Surrogate-model predictions

formula & symmetry & case & theory & remark & result \\
\hline
monoclinic HfO$_2$ & P2$_1$/c, No. 14 & nitrogen-potassium pair (N$_{\mathrm{i}}$–K$_{\mathrm{i}}$) & ML-predicted HSE06 & - & pairing energy for Fermi level at the conduction band minimum (positive = bound) 0.91 eV \\
3C-SiC & - & diffusion of interstitial bismuth, charge state 0 & estimated HSE06 & - & migration barrier 1.95 eV \\
theta-Al$_2$O$_3$ & - & lithium-manganese pair (Li$_{\mathrm{i}}$–Mn$_{\mathrm{Al}}$) & surrogate HSE06 & shallow levels aren't counted & transition level ε(+/0) measured from the VBM 2.53 eV \\